Task: estimate the ML-DFT-r2SCAN result for hexagonal Ti$_2$AsSe$_2$ (0001) [P6$_3$/mmc].
Answer: surface energy 0.06 J/m2

Q: What does ML-DFT-r2SCAN give for tetragonal La$_6$Y$_4$Mg$_2$Al$_{15}$Pt (110) [I4mm]?
A: The surface energy is 1.16 J/m2.

Task: estimate the ML-DFT-PBEsol result for monoclinic Sc$_2$Ga$_4$O$_9$ (100) [C2/m].
Answer: surface energy 0.65 J/m2

Task: estimate the ML-DFT-r2SCAN result for rhombohedral ZnAlBiIr (10$\bar{1}$4) [R3m].
Answer: surface energy 0.72 J/m2